Values estimated by a neural network (not simulated directly).

ML-r2SCAN+U run on monoclinic CuTcO4 (P2_1/c, #14) finished: electron effective mass m* = 2.12 mₑ
ML-r2SCAN run on Rb2YMoO4(PO4) (Ibca) finished: electron effective mass m* = 4.8 mₑ